# Neural-network predictions for real and hypothetical materials

According to ML-r2SCAN+U, orthorhombic CoRh₃O₆ [Pnma] has a magnetisation of 0.038 T.
According to ML-DFT (r2SCAN), tetragonal Ca₂IrZn₃Ga₄ [P4̄m2] has a transverse sound speed of 2.19 km/s.